Rough figures, taken from calculations and perturbed at random.

Property: p-type Schottky barrier height; system: a Nb₃Au/4H-SiC(0001) Schottky junction (remark: this method failed its lab check); approximate r2SCAN with HSE06 band edges value: 2.13 eV.
Density functional theory with approximate HSE06 hybrid DFT puts the metastable ε(3−/4−) − E_v for a complex of carbon incorporated on the aluminum sublattice and gallium incorporated on the aluminum sublattice in sapphire (alumina) (remark: C_Al–Ga_Al(-4) has rearranged away from the named sites; the host may rearrange around C_Al–Ga_Al(-4); C_Al–Ga_Al(-4) may not be converged) at 5.64 eV.
Here the E_seg (from bulk Si) for the Si₀.₅Ge₀.₅/Si(001) heterojunction with H incorporated interstitially at the interface (0.84×10¹⁴ atoms/cm²) (remark: the alloy is an ordered stand-in) is given by approximate r2SCAN meta-GGA as about 0.01 eV.
The segregation energy E_seg from the GaAs interior for O as an interstitial at the interface of GaAs on Ge(001) (0.78×10¹⁴ per cm²) (remark: a nearly equal site gives another shift), according to approximate r2SCAN meta-GGA, is -0.6 eV.
Question: For an interfacial Bi_Ge or Bi_Si defect in the Si₀.₅Ge₀.₅/Si(111) heterostructure (1.95×10¹⁴ atoms/cm²) (remark: the alloy is an ordered stand-in), what is the E_seg (from bulk Si) in approximate HSE06 hybrid DFT? Answer: about 0.0 eV.
Using approximate HSE06 + SOC, we find that the segregation energy ΔE_seg vs. bulk for a-Ti₀.₃₃(Si,Ge)0.67/Si₀.₅Ge₀.₅ interface model 4 with Se_Ge in plane 4 (site 3, first shell of 1 Ge and 3 Si) is -0.49 eV.
For reference, the approximate r2SCAN with HSE06 band edges p-type Schottky barrier height for Ru on AlP(110) (remark: this method failed a lab check: a barrier's change between two contacts on one III–V crystal; this method failed a lab check: a barrier's change between two nitrides or other such compounds on Si or Ge) is 1.6 eV.
As for a complex of substitutional carbon and substitutional carbon in silicon-I, the E_bind for (C_{Si}-C_{Si}) (q = 0) formed from C_{Si} (q = 0) + C_{Si} (q = 0) (isolated defects minus complex) with approximate r2SCAN meta-GGA comes out at -1.19 eV.
If approximate r2SCAN meta-GGA is used for interstitial platinum (Ptᵢ) diffusion in 3C-silicon carbide (F4̄3m, q = 0), the resulting migration barrier in all three dimensions is 2.37 eV.
We consider an interstitial fluorine atom at the interface of In₀.₅Al₀.₅As grown on (001)-oriented InP (1.43×10¹⁴ atoms/cm²), for which the approximate r2SCAN meta-GGA ΔE for solute transfer (bulk InP → bulk In₀.₅Al₀.₅As) is -0.63 eV.
When interstitial aluminum (Alᵢ) diffusion in diamond-cubic germanium (Fd3̄m, q = +1) is treated with approximate r2SCAN meta-GGA, the migration barrier in all three dimensions is about 1.40 eV.
[approximate r2SCAN meta-GGA] The E_bind of the vacancy-impurity complex (attractive if > 0) for niobium-vacancy-assisted migration of niobium-site rhenium in bcc niobium (Im3̄m) is about 0.22 eV.
The approximate r2SCAN+rVV10 with HSE06 band edges number for the VBO (ZnPdF₆ relative to ScTaO₄) of R3̄ ZnPdF₆(011̄2) on P2/c ScTaO₄(010) is about -2.58 eV.
Evaluating the E_bind for (Ga_{Si}-N_{O}) (q = 0) formed from Ga_{Si} (q = 0) + N_{O} (q = 0) (isolated defects minus complex) for Ga on Si's site next to N on O's site in alpha-quartz SiO2 (P3221) with approximate HSE06 hybrid DFT gives 1.5 eV.
Modelling a complex of germanium incorporated on the silicon sublattice and hafnium incorporated on the silicon sublattice in beta-silicon nitride with approximate HSE06 hybrid DFT, one finds that the metastable ε(−/2−) − E_v is 4.1 eV.
The approximate HSE06 hybrid DFT value of the E_seg (from bulk Si) for Zn in place of Ge or Si at the interface of Si0.75Ge0.25 on Si(001) (1.69×10¹⁴ per cm²) (remark: the alloy is an ordered stand-in) is -0.30 eV.
